# Values estimated by a neural network for known or invented materials (not calculations)

ML-r²SCAN+rVV10 shifted to the HSE06 gap run on C₁₃H₁₅Cl₂NbO [P2₁] finished: double refraction at long wavelengths = 0.122